Calculated results with some random noise added

| Formula | Symmetry | Case | Method | (2+/1+) level relative to the valence band maximum [eV] |
|---|---|---|---|---|
| alpha-Al2O3 | R-3c | complex formed by nitrogen at the oxygen position and an oxygen monovacancy | approximate HSE06 hybrid DFT | 2.23 |